These calculated values have been blurred a little, so none is exact.

The ΔE_v (phosphorene relative to GaS) that approximate r2SCAN+rVV10 with HSE06 band edges assigns to a GaS/phosphorene heterobilayer (remark: this method failed a lab check: barrier for holes) is 1.59 eV.
Property: segregation energy from bulk Si; system: Sb in place of Ge or Si at the interface of Ge on Si(111) (1.95×10¹⁴ per cm²); approximate HSE06 value: 0.1 eV.
Estimated association energy (positive means attraction) for neutral pair from neutral constituents for a Mg atom occupying a Zn lattice site next to a vacant O site (MgZn–VO) in InGaZnO4 (P2/m, ordered alloy structure) (approximate HSE06): -0.57 eV.
Here the lowest obtained energy ΔE_min at 4.22 Å defect spacing and charge -1, measured from the closest-pair configuration for a N atom occupying an O lattice site next to a Ti atom occupying a Hf lattice site (NO–TiHf) in ferroelectric orthorhombic HfO2 is given by approximate r²SCAN as about 0.16 eV.
The approximate HSE06 data give the metastable E_c − ε(+/0) for an As substitutional next to a P substitutional (AsC–PC) in C (Fd-3m) (remark: As_C–P_C(0) has rearranged away from the named sites; the host may rearrange around As_C–P_C(0)) as about 2.92 eV.
At the approximate HSE06 level, the ΔE_m for 3D migration for migration of the Br interstitial in zinc-blende ZnS (q=+1) is about 0.7 eV.
Note on Fm-3m ZrO2(111) covered by R-3m PdCoO2(0001) (remark: this method failed a lab check: a barrier's change between two metals on one substrate): barrier height Φ_Bp with approximate r2SCAN+rVV10 with HSE06 band edges is about 3.31 eV.
The approximate r²SCAN value of the 2D migration barrier in the (0 0 1) plane for migration of the Ga interstitial in AlN (q=+1) is 0.29 eV.
With exchange and correlation described by approximate HSE06, the 2D migration barrier in the (0 0 1) plane for migration of the vanadium interstitial in hexagonal La2O3 (q=+2, unpaired electrons: 3) (remark: The lowest form's or the saddle's largest moves, in the smaller cell and then in HSE06, add up to over 0.8 Å, so HSE06's value is less sure) is 1.15 eV.
Approximate r²SCAN predicts the ΔG_seg at grain boundaries for Ba in Ru at 850 K to be -1.42 eV.
Applied to ScNi/InAlAs2(110) (remark: this method failed its lab check), approximate r2SCAN with HSE06 band edges gives the barrier height Φ_Bp as 1.0 eV.
[approximate r2SCAN+rVV10 with HSE06 band edges] The barrier height Φ_Bp for R-3c Cr2O3(10-11) covered by Fm-3m LaSe(100) (remark: this method failed a lab check: a barrier's change between two metals on one substrate) is about 2.61 eV.
The approximate HSE06 functional places the segregation energy from bulk Si for Se in place of Ge or Si at the interface of Si on Si0.75Ge0.25(001) (1.66×10¹⁴ per cm²) (remark: the alloy is an ordered stand-in) at -0.1 eV.
Note on a F atom occupying an O lattice site next to a N atom occupying an O lattice site (FO–NO) in anatase TiO2 (I41/amd) (remark: F_O–N_O(+8) may not be converged): metastable E_c − ε(8+/7+) with approximate HSE06 is 2.4 eV.
With the approximate r²SCAN functional, the vacancy formation energy E_f for migration of the Ag_Rh–Va_Rh pair in Rh works out to about 1.79 eV.
Modelling interstitial Br at the Si0.5Ge0.5/Si(110) interface (impurity sheet density 1.19×10¹⁴ cm⁻²) (remark: another sort of site lies lower; the alloy is an ordered stand-in) with approximate r²SCAN, one finds that the E_seg (relative to bulk Si0.5Ge0.5) is 0.04 eV.
Approximate r²SCAN predicts the ΔE (substituting for Si in Si atomic layer 2, relative to the main interface site) for N in place of Ge or Si at the interface of Ge on Si(110) (1.59×10¹⁴ per cm²) (remark: another sort of site lies lower) to be about 0.06 eV.
The table lists the approximate r2SCAN+rVV10 with HSE06 band edges ΔE_v (GeBi2Te4 relative to HgI2) for a HgI2/GeBi2Te4 heterobilayer (remark: this method failed a lab check: barrier for holes) as 0.7 eV.
